Estimates for ideal, clean interfaces

Cu3Au(111) on MoB2(10−14) (rhombohedral MoB2 structure) | surrogate r²SCAN+rVV10 (remark: this method has passed no lab check, and failed one on pairs that react) | work of separation 2.89 J/m²
Ir(110) with a Ni₂Si(101) overlayer | surrogate r²SCAN+rVV10 | work of separation 5.12 J/m²